At the ML-r2SCAN meta-GGA level, a film of ZrGe on ZnS(001) shows an interface energy of -0.19 J/m².